A fitted model's guesses for real and hypothetical materials.

Mo(110) deposited on Si-terminated W5Si3-structured Mo5Si3(110) / ML-r2SCAN+rVV10 (remark: this method failed a lab check) / ideal work of separation: 4.37 J m-2
Cr2 Fe1 Li1 Mg1 O8 Ta1 (No. 12), (001) facet / ML-RPBE / RPBE adsorption energy of N: 1.01 eV
Nb2 Si6 W1 (No. 21), (131) facet / ML-r2SCAN / work function: 4.34 eV
junction between β-Al1.25In0.5Ga0.25O3 and β-Al1.25Ga0.75O3, (−201) orientation, at the in-plane lattice constant of β-Al1.5Ga0.5O3 / an ML model of a dielectric-dependent hybrid + spin-orbit coupling (remark: this method failed a lab check) / VBO (β-Al1.25In0.5Ga0.25O3 − β-Al1.25Ga0.75O3): 0.51 eV
Rh(111) deposited on rutile-structured MgF2(110) / ML-r2SCAN+rVV10 with HSE06 band edges / n-type barrier height: 3.31 eV
Al3 Hf7 N11 (No. 157) / ML-r2SCAN / estimated band-gap energy: 0.00 eV
Cu1 Li3 O12 V4 (No. 5) / ML-HSE06 / estimated band-gap energy: 1.99 eV
Bi3 P5 (No. 140), (213) facet / ML-r2SCAN+rVV10 / surface formation energy: 0.39 J m-2